Output of a DFT surrogate for real and hypothetical materials (not first-principles results)

Ti-Ni-Ru compound Ti2Ni9Ru (P4/mmm) by ML-r2SCAN meta-GGA → reflectance at a wavelength of 633 nm 66.1 %
vanadium oxide (V2O4) (P21/c) by ML-r²SCAN+rVV10 → vibrational free energy at 200 K 66.6 meV atom⁻¹